FeW3C4 in P-6m2, hexagonal, (11-20) face; ML-r2SCAN; surface formation energy: 3.46 J/m²
MoLiAsS in Pmn21, (010) surface; ML-r²SCAN+rVV10; surface formation energy: 0.88 J/m²
HgAl2SiO6 in P21/c, (010) surface; ML-r2SCAN; surface formation energy: 0.96 J/m²
AgCd26Se26At in R3m, (10-14) surface; ML-r2SCAN; surface formation energy: 0.42 J/m²
HgAs2S4 in Pmma, (001) surface; ML-r²SCAN+rVV10; surface formation energy: 0.22 J/m²
SrCaLaSbO6 in Pc, monoclinic, (10-1) face; ML-r2SCAN; surface formation energy: 1.28 J/m²
Cu3Au2 in Fm-3m, cubic, (331) face; ML-r²SCAN+rVV10; surface formation energy: 1.63 J/m²
CaZnSn in P6_3/mmc, hexagonal, (10-10) face; ML-r2SCAN; surface formation energy: 0.97 J/m²